Estimated by a model fitted to DFT

Crystal	Symmetry	System	Theory	Remark	Result
ZnSe	-	Fe_int(0), zinc-blende	ML-HSE06	-	activation energy for migration 0.61 eV
SiGe	F-43m	interstitial Cr atoms [-1], ordered zinc-blende	surrogate HSE06	-	energy barrier for diffusion (excluding formation) 0.77 eV
HfO2	Pca21	W on Hf's site next to a vacancy of Hf	estimated HSE06	shallow levels aren't counted	(+1/0) level measured from the valence band maximum 1.54 eV
tetragonal rutile SnO2	-	As replacing a Sn atom beside an Al atom occupying a Sn site	ML-HSE06	-	binding energy (positive if they attract) (between neutral defects) 2.59 eV
silicon	-	Ge on the Si sublattice and Pd substituting for Si on neighbouring sites	ML-predicted HSE06	-	fixed-charge binding energy (q = +1) 0.07 eV
quartz (SiO2)	P3221	P_Si-Re_Si complex	ML-HSE06	-	pair binding energy (P_Si(+1) + Re_Si(0) → P_Si–Re_Si(+1)) 0.53 eV
bulk hexagonal BN	-	Ni_B substitutional defect directly beside the Ta-on-B substitution	ML-predicted HSE06	shallow levels aren't counted	0/-1 level relative to the VBM 3.54 eV
AlN	-	S_N + V_N complex with charge +4, wurtzite	ML-HSE06	-	migration barrier 2.81 eV